Surrogate-model predictions

At the surrogate r2SCAN+rVV10 level, Bi2SiO5(100) (Cmc21) covered by Co2MnSi(110) (Fm-3m) (remark: this method failed a lab check: work of separation) shows an interface separation energy of 1.7 J/m2.
According to surrogate r2SCAN+rVV10, Rb2O(110) (Fm-3m) covered by AlF3(10-14) (R-3c) has an interface separation energy of 0.8 J/m2.
According to surrogate r2SCAN+rVV10, Ge(110) (Fd-3m) covered by PbI2(0001) (P63mc) [4H polytype] has an interface separation energy of 0.3 J/m2.
At the surrogate r2SCAN+rVV10 level, P4/mmm CoPt(101) on C2/c Ta2O5(110) (remark: this method failed a lab check: work of separation) shows an interface separation energy of 1 J/m2.
According to surrogate r2SCAN+rVV10, I4/mcm Nb5Si3(110) on Fm-3m Rb2Se(110) (remark: this method failed a lab check: work of separation) has an interface separation energy of 1 J/m2.
At the surrogate r2SCAN+rVV10 level, K2SiF6(111) (Fm-3m) covered by SrHg(110) (Pm-3m) (remark: this method failed a lab check: work of separation) shows an interface separation energy of 0.3 J/m2.
At the surrogate r2SCAN+rVV10 level, La(001) on an AlF3(11−20) (rhombohedral trifluoride structure) substrate (remark: this method failed a lab check: a work of adhesion's change between two substrates) shows a work of interfacial separation per unit area of 0.7 J/m2.
According to surrogate r2SCAN+rVV10, Nb2GaC(0001) (P63/mmc) covered by NbPd3(112) (I4/mmm) has an interface separation energy of 4.7 J/m2.
According to surrogate r2SCAN+rVV10, SrAg5(0001) (P6/mmm) covered by CoPt(100) (P4/mmm) has an interface separation energy of 2.7 J/m2.
According to surrogate r2SCAN+rVV10, GaN(110) (F-43m) covered by VNi3(001) (I4/mmm) (remark: this method failed a lab check: work of separation) has an interface separation energy of 3.3 J/m2.
At the surrogate r2SCAN+rVV10 level, I4/mmm SrGa4(103) on Fm-3m NbN(100) shows an interface separation energy of 1.2 J/m2.
According to surrogate r2SCAN+rVV10, Cu2SnTe3(010) (Imm2) covered by V2AlC(0001) (P63/mmc) has an interface separation energy of 2.6 J/m2.
According to surrogate r2SCAN+rVV10, NbN(10-10) (P-6m2) covered by Cs(111) (Im-3m) has an interface separation energy of 1 J/m2.
At the surrogate r2SCAN+rVV10 level, Dy(0001) (P63/mmc) covered by Co2B(101) (I4/mcm) shows an interface separation energy of 3.9 J/m2.
According to surrogate r2SCAN+rVV10, Pb(111) (Fm-3m) covered by Nb2C(100) (Pnma) has an interface separation energy of 2.4 J/m2.
At the surrogate r2SCAN+rVV10 level, La(0001) (P63/mmc) covered by Sn(110) (I41/amd) shows an interface separation energy of 2.4 J/m2.